Estimates for ideal, clean interfaces

Q: What does estimated r²SCAN+rVV10 give for Pnma SrY2O4(001) on F-43m ZnSe(110)?
A: The work of separation is 0.66 J/m².

Q: What does estimated r²SCAN+rVV10 give for Pm-3m NbIr3(110) on P63/mmc Re(10-10)?
A: The work of separation is 5.25 J/m².

Q: What does estimated r²SCAN+rVV10 give for a film of cubic CoSi(110) on pyrite-type PdAs2(100)?
A: The work of separation is 1.96 J/m².

Task: estimate the estimated r²SCAN+rVV10 result for P-4m2 HgCdTe2(100) [zincblende (110)] on Cc Ga2Se3(010).
Answer: work of separation 0.39 J/m²

Q: What does estimated r²SCAN+rVV10 give for C2/c GdNbO4(010) on P-3m1 Ge2Sb2Te5(0001)?
A: The work of separation is 0.27 J/m².

Q: What does estimated r²SCAN+rVV10 give for a film of orthorhombic Si2N2O(110) on orthorhombic GeAsSe(001)?
A: The work of separation is 0.67 J/m².

Task: estimate the estimated r²SCAN+rVV10 result for P63/mmc Zr(0001) on Fd-3m Ge(100) (remark: this method failed a lab check: work of separation).
Answer: work of separation 3.05 J/m²

Q: What does estimated r²SCAN+rVV10 give for a film of rhombohedral ZnTiO3(0001) on hexagonal K3As(0001)?
A: The work of separation is 1.16 J/m².

Q: What does estimated r²SCAN+rVV10 give for a film of tetragonal Dy2O2Te(101) on rhombohedral NiCl2(0001)?
A: The work of separation is 0.44 J/m².

Q: What does estimated r²SCAN+rVV10 give for a film of orthorhombic BaPd(010) on hexagonal NbAu2(10-10)?
A: The work of separation is 2.28 J/m².

Q: What does estimated r²SCAN+rVV10 give for P63/mmc MoSe2(0001) on Fm-3m BaS(100)?
A: The work of separation is 0.35 J/m².

Task: estimate the estimated r²SCAN+rVV10 result for P6/mmm NbAu2(10-10) on C2/m ZnV2O6(001) (remark: this method failed a lab check: work of separation).
Answer: work of separation 2.84 J/m²